ML estimates for real and hypothetical materials

crystal & functional & remark & result \\
\hline
In$_{0.6875}$Ga$_{0.3125}$As$_{0.625}$Sb$_{0.375}$/AlAs$_{0.125}$Sb$_{0.875}$ heterojunction on a (001) InP substrate & ML-HSE06+SOC & this method failed a lab check & ΔE$_{v}$ (In$_{0.6875}$Ga$_{0.3125}$As$_{0.625}$Sb$_{0.375}$ relative to AlAs$_{0.125}$Sb$_{0.875}$) 0.19 eV \\
GaAs/GaSb on InAs(001) & ML-HSE06+SOC & this method failed a lab check & ΔE$_{v}$ (GaAs relative to GaSb) -0.27 eV \\
AlAs$_{0.375}$Sb$_{0.625}$/In$_{0.5}$Al$_{0.1875}$Ga$_{0.3125}$As heterojunction on a (001) AlAs substrate & ML-HSE06+SOC & this method failed a lab check & ΔE$_{v}$ (AlAs$_{0.375}$Sb$_{0.625}$ relative to In$_{0.5}$Al$_{0.1875}$Ga$_{0.3125}$As) 0.32 eV \\
GaP0.25Sb0.75/In0.375Al0.125Ga0.5As0.5625P0.4375 on GaAs(001) & ML-HSE06+SOC & this method failed a lab check & ΔE$_{v}$ (GaP$_{0.25}$Sb$_{0.75}$ relative to In$_{0.375}$Al$_{0.125}$Ga$_{0.5}$As$_{0.5625}$P$_{0.4375}$) 1.01 eV \\
Zn$_{0.1875}$Cd$_{0.8125}$S$_{0.0625}$Se$_{0.9375}$/In$_{0.375}$Al$_{0.625}$As heterojunction on a (110) InP substrate & ML-HSE06+SOC & this method failed a lab check & ΔE$_{v}$ (Zn$_{0.1875}$Cd$_{0.8125}$S$_{0.0625}$Se$_{0.9375}$ relative to In$_{0.375}$Al$_{0.625}$As) -0.58 eV \\
GaAs$_{0.25}$Sb$_{0.75}$/AlAs$_{0.5}$Sb$_{0.5}$ heterojunction on a (001) In$_{0.1875}$Al$_{0.8125}$P substrate & ML-HSE06+SOC & this method failed a lab check & ΔE$_{v}$ (GaAs$_{0.25}$Sb$_{0.75}$ relative to AlAs$_{0.5}$Sb$_{0.5}$) 0.78 eV \\
In$_{0.125}$Al$_{0.125}$Ga$_{0.75}$As/In$_{0.8125}$Al$_{0.0625}$Ga$_{0.125}$P heterojunction on a (001) Al$_{0.4375}$Ga$_{0.5625}$As substrate & ML-HSE06+SOC & this method failed a lab check & ΔE$_{v}$ (In$_{0.125}$Al$_{0.125}$Ga$_{0.75}$As relative to In$_{0.8125}$Al$_{0.0625}$Ga$_{0.125}$P) 0.38 eV \\
CdS$_{0.125}$Se$_{0.5625}$Te$_{0.3125}$/InAs$_{0.9375}$Sb$_{0.0625}$ heterojunction on a (001) GaSb substrate & ML-HSE06+SOC & this method failed a lab check & ΔE$_{v}$ (CdS$_{0.125}$Se$_{0.5625}$Te$_{0.3125}$ relative to InAs$_{0.9375}$Sb$_{0.0625}$) -0.46 eV \\
GaAs/In0.3125Ga0.6875As on InP(001) & ML-HSE06+SOC & this method failed a lab check & ΔE$_{v}$ (GaAs relative to In$_{0.3125}$Ga$_{0.6875}$As) 0.10 eV \\
In$_{0.625}$Ga$_{0.375}$Sb/In$_{0.625}$Al$_{0.375}$Sb heterojunction on a (110) InP substrate & ML-HSE06+SOC & this method failed a lab check & ΔE$_{v}$ (In$_{0.625}$Ga$_{0.375}$Sb relative to In$_{0.625}$Al$_{0.375}$Sb) 0.18 eV \\
In0.375Ga0.625As0.8125Sb0.1875/Hg0.5Zn0.3125Cd0.0625Mg0.125S on Zn0.375Cd0.625Se(001) & ML-HSE06+SOC & this method failed a lab check & ΔE$_{v}$ (In$_{0.375}$Ga$_{0.625}$As$_{0.8125}$Sb$_{0.1875}$ relative to Hg$_{0.5}$Zn$_{0.3125}$Cd$_{0.0625}$Mg$_{0.125}$S) 1.10 eV \\
InAs$_{0.4375}$P$_{0.5625}$/In$_{0.25}$Al$_{0.75}$P heterojunction on a (110) Ge substrate & ML-HSE06+SOC & this method failed a lab check & ΔE$_{v}$ (InAs$_{0.4375}$P$_{0.5625}$ relative to In$_{0.25}$Al$_{0.75}$P) 0.90 eV \\
Ge/Si$_{0.15625}$Te$_{0.84375}$ heterojunction on a (001) Ge substrate & ML-HSE06+SOC & this method failed a lab check & ΔE$_{v}$ (Ge relative to Si$_{0.15625}$Te$_{0.84375}$) -0.06 eV \\
Al$_{0.5625}$Ga$_{0.4375}$As/ZnS$_{0.375}$Se$_{0.625}$ heterojunction on a (110) InP substrate & ML-HSE06+SOC & this method failed a lab check & ΔE$_{v}$ (Al$_{0.5625}$Ga$_{0.4375}$As relative to ZnS$_{0.375}$Se$_{0.625}$) 0.75 eV \\
Hg$_{0.6875}$Cd$_{0.3125}$Te/CdSe$_{0.125}$Te$_{0.875}$ heterojunction on a (001) CdTe substrate & ML-HSE06+SOC & this method failed a lab check & ΔE$_{v}$ (Hg$_{0.6875}$Cd$_{0.3125}$Te relative to CdSe$_{0.125}$Te$_{0.875}$) 0.36 eV \\
Si$_{0.09375}$Ge$_{0.90625}$/GaAs heterojunction on a (001) InP substrate & ML-HSE06+SOC & this method failed a lab check & ΔE$_{v}$ (Si$_{0.09375}$Ge$_{0.90625}$ relative to GaAs) 0.46 eV \\
AlAs$_{0.9375}$P$_{0.0625}$/Al$_{0.4375}$Ga$_{0.5625}$As heterojunction on a (001) Al$_{0.1875}$Ga$_{0.8125}$As substrate & ML-HSE06+SOC & this method failed a lab check & ΔE$_{v}$ (AlAs$_{0.9375}$P$_{0.0625}$ relative to Al$_{0.4375}$Ga$_{0.5625}$As) -0.36 eV \\
InAs/GaAs$_{0.1875}$Sb$_{0.8125}$ heterojunction on a (001) In$_{0.25}$Al$_{0.75}$As substrate & ML-HSE06+SOC & this method failed a lab check & ΔE$_{v}$ (InAs relative to GaAs$_{0.1875}$Sb$_{0.8125}$) -0.57 eV \\
In$_{0.1875}$Al$_{0.8125}$P/In$_{0.5}$Al$_{0.375}$Ga$_{0.125}$P heterojunction on a (001) AlAs substrate & ML-HSE06+SOC & this method failed a lab check & ΔE$_{v}$ (In$_{0.1875}$Al$_{0.8125}$P relative to In$_{0.5}$Al$_{0.375}$Ga$_{0.125}$P) -0.13 eV \\
GaAs/Al$_{0.125}$Ga$_{0.875}$As$_{0.9375}$Sb$_{0.0625}$ heterojunction on a (001) InAs$_{0.0625}$P$_{0.9375}$ substrate & ML-HSE06+SOC & this method failed a lab check & ΔE$_{v}$ (GaAs relative to Al$_{0.125}$Ga$_{0.875}$As$_{0.9375}$Sb$_{0.0625}$) 0.02 eV \\
Al$_{0.25}$Ga$_{0.75}$As/In$_{0.625}$Al$_{0.375}$As$_{0.1875}$P$_{0.8125}$ heterojunction on a (001) GaAs substrate & ML-HSE06+SOC & this method failed a lab check & ΔE$_{v}$ (Al$_{0.25}$Ga$_{0.75}$As relative to In$_{0.625}$Al$_{0.375}$As$_{0.1875}$P$_{0.8125}$) 0.33 eV \\
Al$_{0.875}$Ga$_{0.125}$As$_{0.625}$P$_{0.375}$/AlP$_{0.625}$Sb$_{0.375}$ heterojunction on a (001) Ge substrate & ML-HSE06+SOC & this method failed a lab check & ΔE$_{v}$ (Al$_{0.875}$Ga$_{0.125}$As$_{0.625}$P$_{0.375}$ relative to AlP$_{0.625}$Sb$_{0.375}$) -0.54 eV \\
In0.5Al0.5As0.4375P0.5625/InAs0.625P0.375 on InAs0.5P0.5(001) & ML-HSE06+SOC & this method failed a lab check & ΔE$_{v}$ (In$_{0.5}$Al$_{0.5}$As$_{0.4375}$P$_{0.5625}$ relative to InAs$_{0.625}$P$_{0.375}$) -0.18 eV \\
InAs$_{0.9375}$P$_{0.0625}$/InAs$_{0.8125}$P$_{0.1875}$ heterojunction on a (001) In$_{0.625}$Al$_{0.375}$As substrate & ML-HSE06+SOC & this method failed a lab check & ΔE$_{v}$ (InAs$_{0.9375}$P$_{0.0625}$ relative to InAs$_{0.8125}$P$_{0.1875}$) 0.07 eV \\
Sn/Hg$_{0.25}$Zn$_{0.5}$Cd$_{0.25}$S heterojunction on a (110) Ge substrate & ML-HSE06+SOC & this method failed a lab check & ΔE$_{v}$ (Sn relative to Hg$_{0.25}$Zn$_{0.5}$Cd$_{0.25}$S) 1.86 eV \\
In0.25Ga0.75As0.4375P0.5625/Al0.375Ga0.625As0.5625P0.4375 on Si0.25Ge0.75(001) & ML-HSE06+SOC & this method failed a lab check & ΔE$_{v}$ (In$_{0.25}$Ga$_{0.75}$As$_{0.4375}$P$_{0.5625}$ relative to Al$_{0.375}$Ga$_{0.625}$As$_{0.5625}$P$_{0.4375}$) 0.16 eV \\
Al$_{0.625}$Ga$_{0.375}$As/AlAs$_{0.625}$Sb$_{0.375}$ heterojunction on a (001) In$_{0.375}$Al$_{0.625}$As substrate & ML-HSE06+SOC & this method failed a lab check & ΔE$_{v}$ (Al$_{0.625}$Ga$_{0.375}$As relative to AlAs$_{0.625}$Sb$_{0.375}$) -0.18 eV \\
In$_{0.0625}$Al$_{0.0625}$Ga$_{0.875}$N/GaN heterojunction on a (0001) In$_{0.125}$Ga$_{0.875}$N substrate & ML-HSE06+SOC & this method failed a lab check & ΔE$_{v}$ (In$_{0.0625}$Al$_{0.0625}$Ga$_{0.875}$N relative to GaN) -0.02 eV \\
In$_{0.625}$Al$_{0.3125}$Ga$_{0.0625}$P/Ge heterojunction on a (110) Ge substrate & ML-HSE06+SOC & this method failed a lab check & ΔE$_{v}$ (In$_{0.625}$Al$_{0.3125}$Ga$_{0.0625}$P relative to Ge) -1.10 eV \\
Si$_{0.09375}$Ge$_{0.90625}$/Si$_{0.875}$Sn$_{0.125}$ heterojunction on a (001) Si$_{0.3125}$Ge$_{0.6875}$ substrate & ML-HSE06+SOC & this method failed a lab check & ΔE$_{v}$ (Si$_{0.09375}$Ge$_{0.90625}$ relative to Si$_{0.875}$Sn$_{0.125}$) 0.44 eV \\
In$_{0.0625}$Al$_{0.1875}$Ga$_{0.75}$N/Al$_{0.125}$Ga$_{0.875}$N heterojunction on a (10−10) GaN substrate & ML-HSE06+SOC & this method failed a lab check & ΔE$_{v}$ (In$_{0.0625}$Al$_{0.1875}$Ga$_{0.75}$N relative to Al$_{0.125}$Ga$_{0.875}$N) 0.00 eV \\
Hg$_{0.5}$Zn$_{0.5}$S$_{0.375}$Se$_{0.625}$/GaAs$_{0.9375}$P$_{0.0625}$ heterojunction on a (001) GaAs substrate & ML-HSE06+SOC & this method failed a lab check & ΔE$_{v}$ (Hg$_{0.5}$Zn$_{0.5}$S$_{0.375}$Se$_{0.625}$ relative to GaAs$_{0.9375}$P$_{0.0625}$) -0.49 eV \\